Machine-learning estimates for real and hypothetical materials:

ML-r²SCAN+rVV10 gives tantalum nitride (110)/1L-PbI2 an ideal work of separation (unrelaxed) of 2.37 J/m^2.
ML-r²SCAN+rVV10 predicts that titanium diselenide/1L-MoSSe (S side down) has an ideal work of separation (unrelaxed) of 0.28 J/m^2.
ML-r²SCAN+rVV10 predicts that thallium (0001)/1L-ZrSe2 has an ideal work of separation (unrelaxed) of 0.62 J/m^2.
ML-r²SCAN+rVV10 gives bismuth (01-12)/1L-h-BN an ideal work of separation (unrelaxed) of 0.27 J/m^2.
ML-r²SCAN+rVV10 predicts that cadmium (10-10)/1L-BiOI has an ideal work of separation (unrelaxed) of 0.30 J/m^2.
ML-r²SCAN+rVV10 gives Td-WTe2/1L-α-In2Se3 (octahedral indium down) an ideal work of separation (unrelaxed) of 0.27 J/m^2.
ML-r²SCAN+rVV10 gives titanium nitride (110)/1L-BiOCl an ideal work of separation (unrelaxed) of 1.48 J/m^2.
ML-r²SCAN+rVV10 predicts that indium (001)/1L-WSe2 has an ideal work of separation (unrelaxed) of 0.37 J/m^2.